HfS₄Ge has an ML-estimated highest optical phonon frequency of 490 cm⁻¹.
RuMgO₃ has an ML-estimated highest optical phonon frequency of 690 cm⁻¹.
Ge₀.₃₇Sn₀.₆₃ has an ML-estimated highest optical phonon frequency of 220 cm⁻¹.
Rb₂VKO₂F₄ has an ML-estimated highest optical phonon frequency of 910 cm⁻¹.
ErTeCl₇ has an ML-estimated highest optical phonon frequency of 340 cm⁻¹.